Estimates from a network trained on simulations for materials that may not exist:

At the ML model of a learned potential level, amorphous Si92V4Sc4 oxynitride with 9% N shows a dens. of 2.35 g cm⁻³. According to an ML model of a learned potential, amorphous SrO-doped GeO$_2$ (9 mol% SrO) has a dens. of 3.41 g cm⁻³.